# Machine-learning estimates for possibly hypothetical materials

We ran ML-r²SCAN on CsAtF2 [P63/mmc] and found that its m_h is 3.13 m0.
When amorphous La80Te20 oxide is calculated with an ML model of a learned potential, the volumetric mass density is 5.69 g/cc.
When a film of Hf2Ga on AlGaAs2(001) is calculated with ML-r²SCAN, the areal energy density of the interface is 0.29 J/m^2.
We ran ML-r²SCAN on H8Li6Ni [Fm-3m, No. 225] (remark: without LO-TO splitting) and found that its maximum zone-center phonon frequency (no LO-TO splitting) is 1474 1/cm.
When Cs3GeSc23Se4Te24 [R-3m, No. 166] is calculated with ML-r²SCAN, the estimated VBM–CBM gap is 0.00 eV.
When Ca2CdHfS9Zn4 [C2, No. 5] is calculated with ML-r²SCAN, the m_h is 1.44 m0.
We ran ML-r²SCAN with HSE06 band edges on Sc3RuC4 on In2AsP(110) (remark: this method failed a lab check) and found that its electron Schottky barrier is -0.24 eV.
When the oxygen vacancy in Ca2O9Si3Sr [P-1, No. 2] is calculated with ML-DD-RSH-CAM (remark: further charges may be stable), the acceptor ionization energy (-/0) is 8.21 eV.